# Learned estimates of DFT results (not simulated directly)

Formula; Symmetry; Case; Functional; Remark; Transition level ε(1-/0) measured from the VBM [eV]
TiSeO3; C2/m; Ti vacancy; ML-r²SCAN+rVV10 with HSE06 band edges; further charges may be stable; 0.7
orthorhombic Y3ScO6 (yttrium scandium oxide); Cmc2_1, #36; Zr_Sc; ML-DFT-HSE06; further charges may be stable; 4.9
Zn2TeS; Cm; interstitial Te; ML-DFT-HSE06; further charges may be stable; 1.7
rhombohedral Na2Pb(BO3)2; R-3, #148; Sb_O; ML-DD-RSH-CAM; further charges may be stable; 4.1
trigonal Hf2(CN2)N2; P-3m1, #164; Nb_Hf; ML-DD-RSH-CAM; further charges may be stable; 3.3
tetragonal AgMg2GaS4 (silver magnesium gallium sulfide); I-42m, #121; Ag_Mg; ML-DFT-HSE06; further charges may be stable; 0.8
rhombohedral GaAl7O12 (gallium aluminum oxide); R-3, #148; Co_Al; ML-DFT-HSE06; further charges may be stable; 3.1
triclinic Au3ScO6 (gold scandium oxide); P-1, #2; In_O; ML-r²SCAN with HSE06 band edges; further charges may be stable; 1.8
orthorhombic BaAl2Se4 (barium aluminum selenide); Fddd, #70; Ba_Al; ML-r²SCAN+rVV10 with HSE06 band edges; further charges may be stable; 1.2
monoclinic Be3SnTe4 (beryllium tin telluride); Pm, #6; Mg_Be; ML-r²SCAN with HSE06 band edges; further charges may be stable; 1.2
monoclinic Mg10Ge6Se15S7; Cc, #9; H_i; ML-r²SCAN+rVV10 with HSE06 band edges; further charges may be stable; 1.9
tetragonal NaLi3CO4; I4_1/a, #88; B_O; ML-r²SCAN with HSE06 band edges; further charges may be stable; 4.4
ZrO2; I4/mmm; Si on Zr's site; ML-r²SCAN with HSE06 band edges; further charges may be stable; 4.8
ZnIn2O4; Fd-3m; Li on Zn's site; ML-DFT-HSE06; further charges may be stable; 0.4
orthorhombic Ba2Ge (barium germanide); Pnma, #62; K_Ba; ML-DD-RSH-CAM; further charges may be stable; 0.0
SnO2; Pbcn; Ga on Sn's site; ML-DFT-HSE06; further charges may be stable; 1.1
monoclinic CaSiO3; C2/c, #15; Li_Ca; ML-r²SCAN with HSE06 band edges; further charges may be stable; 1.8
tetragonal MgHgTeAsO4F5; I-4m2, #119; Si_As; ML-DFT-HSE06; further charges may be stable; 1.0
Ruddlesden–Popper BaLa2In2O7; -; Mn_La; ML-r²SCAN with HSE06 band edges; further charges may be stable; 2.1
tetragonal SnS2 (tin sulfide); I-42d, #122; In_Sn; ML-DD-RSH-CAM; further charges may be stable; 1.0
chalcopyrite MgGeAs2; -; Si_As; ML-DFT-HSE06; further charges may be stable; 0.4
cubic Zn4Te3S; P-43m, #215; Te_Zn; ML-r²SCAN+rVV10 with HSE06 band edges; further charges may be stable; 1.4
rhombohedral Ba2PdSe (barium palladium selenide); R-3m, #166; Pd_Ba; ML-r²SCAN with HSE06 band edges; further charges may be stable; 0.7
Ga3AlSb4; P-43m; Cr on Ga's site; ML-r²SCAN+rVV10 with HSE06 band edges; further charges may be stable; 0.4